Surrogate-model predictions

Crystal & Space group & System & Method & Result \\
\hline
ferroelectric orthorhombic hafnium oxide & - & cadmium substituting for hafnium complexed with titanium substituting for hafnium (Cd$_{Hf}$–Ti$_{Hf}$) & surrogate HSE06 & association energy (Cd$_{Hf}$[−2] + Ti$_{Hf}$[0] ⇌ (Cd$_{Hf}$–Ti$_{Hf}$)[−2], isolated defects minus complex) 0.26 eV \\
C & Fd-3m & S on C's site next to interstitial Be & surrogate HSE06 & association energy (S$_{C}$[−1] + Be$_{i}$[0] ⇌ (S$_{C}$–Be$_{i}$)[−1], isolated defects minus complex) 2.08 eV \\
beta-silicon nitride & P6$_{3}$/m, #176 & tantalum substituting for silicon complexed with the silicon vacancy (Ta$_{Si}$–V$_{Si}$) & ML-estimated HSE06 & association energy (Ta$_{Si}$[+1] + V$_{Si}$[−4] ⇌ (Ta$_{Si}$–V$_{Si}$)[−3], isolated defects minus complex) 3.59 eV \\
aluminum nitride & - & manganese substituting for aluminum complexed with tungsten substituting for aluminum (Mn$_{Al}$–W$_{Al}$) & surrogate HSE06 & association energy (Mn$_{Al}$[−1] + W$_{Al}$[+2] ⇌ (Mn$_{Al}$–W$_{Al}$)[+1], isolated defects minus complex) 1.35 eV \\
rutile titanium dioxide & P4$_{2}$/mnm, #136 & arsenic substituting for titanium complexed with silicon substituting for titanium (As$_{Ti}$–Si$_{Ti}$) & ML-predicted HSE06 & association energy (As$_{Ti}$[−1] + Si$_{Ti}$[0] ⇌ (As$_{Ti}$–Si$_{Ti}$)[−1], isolated defects minus complex) 0.13 eV \\
gallium nitride & - & cadmium substituting for gallium complexed with zirconium substituting for gallium (Cd$_{Ga}$–Zr$_{Ga}$) & ML-estimated HSE06 & association energy (Cd$_{Ga}$[0] + Zr$_{Ga}$[+1] ⇌ (Cd$_{Ga}$–Zr$_{Ga}$)[+1], isolated defects minus complex) 0.17 eV \\
baddeleyite (zirconia) & - & beryllium interstitial complexed with the manganese interstitial (Be$_{i}$–Mn$_{i}$) & ML-predicted HSE06 & association energy (Be$_{i}$[+2] + Mn$_{i}$[+4] ⇌ (Be$_{i}$–Mn$_{i}$)[+6], isolated defects minus complex) -1.07 eV \\
cubic boron arsenide & F-43m, #216 & tellurium substituting for arsenic complexed with the nitrogen interstitial (Te$_{As}$–N$_{i}$) & ML-predicted HSE06 & association energy (Fermi level at the valence band maximum, isolated defects minus complex) -0.1 eV \\
germanium & - & potassium at a substitutional site complexed with the sodium interstitial (K$_{Ge}$–Na$_{i}$) & ML-estimated HSE06 & association energy (K$_{Ge}$[0] + Na$_{i}$[+1] ⇌ (K$_{Ge}$–Na$_{i}$)[+1], isolated defects minus complex) 0.5 eV \\
α-alumina & R-3c, #167 & iron substituting for aluminum complexed with the sodium interstitial (Fe$_{Al}$–Na$_{i}$) & ML-estimated HSE06 & association energy (Fe$_{Al}$[−1] + Na$_{i}$[+1] ⇌ (Fe$_{Al}$–Na$_{i}$)[0], isolated defects minus complex) 0.82 eV \\
silicon & - & lithium interstitial complexed with a silicon self-interstitial (Li$_{i}$–Si$_{i}$) & surrogate HSE06 & association energy (Li$_{i}$[+1] + Si$_{i}$[0] ⇌ (Li$_{i}$–Si$_{i}$)[+1], isolated defects minus complex) 0.66 eV \\
3C-silicon carbide & - & silicon vacancy complexed with the chromium interstitial (V$_{Si}$–Cr$_{i}$) & ML-predicted HSE06 & association energy (Fermi level at the conduction band minimum, isolated defects minus complex) 4.06 eV \\
wurtzite BeO & P63mc & N on O's site next to a vacancy of O & ML-HSE06 & association energy (N$_{O}$[−1] + V$_{O}$[+1] ⇌ (N$_{O}$–V$_{O}$)[0], isolated defects minus complex) 0.95 eV \\
ceria (CeO$_{2}$) & - & oxygen divacancy (V$_{O}$–V$_{O}$) & ML-predicted HSE06 & association energy (V$_{O}$[+1] + V$_{O}$[+2] ⇌ (V$_{O}$–V$_{O}$)[+3], isolated defects minus complex) -0.15 eV \\
magnesium oxide & - & aluminum substituting for magnesium complexed with zirconium substituting for magnesium (Al$_{Mg}$–Zr$_{Mg}$) & ML-estimated HSE06 & association energy (Al$_{Mg}$[+1] + Zr$_{Mg}$[+2] ⇌ (Al$_{Mg}$–Zr$_{Mg}$)[+3], isolated defects minus complex) -0.69 eV \\
zircon-type hafnium silicate & - & nitrogen substituting for oxygen complexed with tantalum substituting for hafnium (N$_{O}$–Ta$_{Hf}$) & surrogate HSE06 & association energy (N$_{O}$[+5] + Ta$_{Hf}$[+1] ⇌ (N$_{O}$–Ta$_{Hf}$)[+6], isolated defects minus complex) -1.88 eV \\
A-lanthanum oxide & - & fluorine substituting for oxygen complexed with the iron interstitial (F$_{O}$–Fe$_{i}$) & surrogate HSE06 & association energy (F$_{O}$[+1] + Fe$_{i}$[+2] ⇌ (F$_{O}$–Fe$_{i}$)[+3], isolated defects minus complex) -0.26 eV \\
HfZrO4 & Pc & Cu on Hf's site next to Sb on Hf's site, an ordered alloy & ML-HSE06 & association energy (Fermi level in the middle of the gap, isolated defects minus complex) 0.65 eV \\
2H-molybdenum disulfide & P6$_{3}$/mmc, #194 & nitrogen substituting for sulfur complexed with yttrium substituting for molybdenum (N$_{S}$–Y$_{Mo}$) & ML-predicted HSE06 & association energy (N$_{S}$[0] + Y$_{Mo}$[−1] ⇌ (N$_{S}$–Y$_{Mo}$)[−1], isolated defects minus complex) 0.56 eV \\
aluminum arsenide & - & calcium substituting for aluminum complexed with nitrogen substituting for arsenic (Ca$_{Al}$–N$_{As}$) & ML-predicted HSE06 & association energy (Ca$_{Al}$[0] + N$_{As}$[0] ⇌ (Ca$_{Al}$–N$_{As}$)[0], isolated defects minus complex) 0.87 eV \\
gallium phosphide & - & sulfur substituting for phosphorus complexed with the carbon interstitial (S$_{P}$–C$_{i}$) & surrogate HSE06 & association energy (S$_{P}$[+1] + C$_{i}$[0] ⇌ (S$_{P}$–C$_{i}$)[+1], isolated defects minus complex) 0.29 eV \\
rhombohedral lanthanum aluminate & R-3c, #167 & molybdenum substituting for aluminum complexed with titanium substituting for aluminum (Mo$_{Al}$–Ti$_{Al}$) & estimated HSE06 & association energy (Fermi level at the conduction band minimum, isolated defects minus complex) 0.24 eV \\
2H-WSe2 & P63/mmc & Al on W's site next to Sn on W's site & estimated HSE06 & association energy (Al$_{W}$[−1] + Sn$_{W}$[0] ⇌ (Al$_{W}$–Sn$_{W}$)[−1], isolated defects minus complex) 0.21 eV \\
InGaZnO4 & P2/m & In on Ga's site next to P on Zn's site, an ordered alloy & surrogate HSE06 & association energy (neutral defects, isolated defects minus complex) 0.18 eV \\